Machine-learning estimates for possibly hypothetical materials:

## film of Ru3Ti on a-HfSiO4, interfacial oxygen 7 nm⁻²
ML-r²SCAN results
remark: a learned potential made the glass; this method failed a lab check
effective work function: 5.20 eV

## film of La3Ba on a-SiO2
ML-r²SCAN results
remark: a learned potential made the glass; this method failed a lab check
effective work function: 2.92 eV

## film of crystalline Tl3AlN4 on a-ZrO2
ML-r²SCAN results
remark: a learned potential made the glass; this method failed a lab check
effective work function: 4.19 eV

## film of HfSr on a-HfO2
ML-r²SCAN results
remark: a learned potential made the glass; this method failed a lab check
effective work function: 3.26 eV

## crystalline FeLa on amorphous HfSiO4 with 4.5 O/nm² between them
ML-r²SCAN results
remark: a learned potential made the glass; this method failed a lab check
effective work function: 3.61 eV

## film of W3Re on a-Al2O3
ML-r²SCAN results
remark: a learned potential made the glass; this method failed a lab check
effective work function: 4.09 eV

## film of crystalline Ti3YC4 on a-Al2O3
ML-r²SCAN results
remark: a learned potential made the glass; this method failed a lab check
effective work function: 3.55 eV

## film of crystalline IrRu on a-Al2O3, interfacial oxygen 4.5 nm⁻²
ML-r²SCAN results
remark: a learned potential made the glass; this method failed a lab check
effective work function: 5.75 eV

## Au3Ti on amorphous SiO2
ML-r²SCAN results
remark: a learned potential made the glass; this method failed a lab check
effective work function: 4.33 eV

## Ta3Cr on amorphous HfO2
ML-r²SCAN results
remark: a learned potential made the glass; this method failed a lab check
effective work function: 3.75 eV

## film of HfSc on a-ZrO2
ML-r²SCAN results
remark: a learned potential made the glass; this method failed a lab check
effective work function: 3.63 eV

## film of HfRh on a-Al2O3, interfacial oxygen 2 nm⁻²
ML-r²SCAN results
remark: a learned potential made the glass; this method failed a lab check
effective work function: 3.96 eV

## film of largely disordered Pb3Ti on a-HfSiO4
ML-r²SCAN results
remark: a learned potential made the glass; this method failed a lab check
effective work function: 4.13 eV

## film of crystalline W3YC4 on a-HfO2
ML-r²SCAN results
remark: a learned potential made the glass; this method failed a lab check
effective work function: 3.92 eV

## film of crystalline ReC on a-Al2O3
ML-r²SCAN results
remark: a learned potential made the glass; this method failed a lab check
effective work function: 4.35 eV

## film of InOs on a-HfO2
ML-r²SCAN results
remark: a learned potential made the glass; this method failed a lab check
effective work function: 3.95 eV

## largely disordered Ca3Ir on amorphous HfO2
ML-r²SCAN results
remark: a learned potential made the glass; this method failed a lab check
effective work function: 3.31 eV

## film of crystalline Ni3Al on a-HfO2, interfacial oxygen 4.5 nm⁻²
ML-r²SCAN results
remark: a learned potential made the glass; this method failed a lab check
effective work function: 4.83 eV

## film of Al3Cr on a-HfSiO4
ML-r²SCAN results
remark: a learned potential made the glass; this method failed a lab check
effective work function: 3.89 eV

## film of NbSc on a-ZrO2
ML-r²SCAN results
remark: a learned potential made the glass; this method failed a lab check
effective work function: 3.63 eV

## largely disordered LaW on amorphous HfO2
ML-r²SCAN results
remark: a learned potential made the glass; this method failed a lab check
effective work function: 3.33 eV

## film of AlCd on a-ZrO2, interfacial oxygen 7 nm⁻²
ML-r²SCAN results
remark: a learned potential made the glass; this method failed a lab check
effective work function: 3.84 eV

## film of RuAu on a-HfO2, interfacial oxygen 2 nm⁻²
ML-r²SCAN results
remark: a learned potential made the glass; this method failed a lab check
effective work function: 5.26 eV

## Re3Cd on amorphous Al2O3
ML-r²SCAN results
remark: a learned potential made the glass; this method failed a lab check
effective work function: 4.01 eV

## film of crystalline Mo3WN4 on a-ZrO2
ML-r²SCAN results
remark: a learned potential made the glass; this method failed a lab check
effective work function: 3.99 eV

## film of crystalline W3Au on a-HfSiO4
ML-r²SCAN results
remark: a learned potential made the glass; this method failed a lab check
effective work function: 4.58 eV

## film of Pd3Ir on a-HfO2
ML-r²SCAN results
remark: a learned potential made the glass; this method failed a lab check
effective work function: 4.77 eV

## crystalline Ti3AlN4 on amorphous SiO2
ML-r²SCAN results
remark: a learned potential made the glass; this method failed a lab check
effective work function: 3.40 eV

## crystalline In3ZnN4 on amorphous HfO2 with 4.5 O/nm² between them
ML-r²SCAN results
remark: a learned potential made the glass; this method failed a lab check
effective work function: 4.64 eV

## film of MoZn on a-ZrO2
ML-r²SCAN results
remark: a learned potential made the glass; this method failed a lab check
effective work function: 3.95 eV

## film of crystalline Hf3NbC4 on a-HfO2, interfacial oxygen 7 nm⁻²
ML-r²SCAN results
remark: a learned potential made the glass; this method failed a lab check
effective work function: 3.70 eV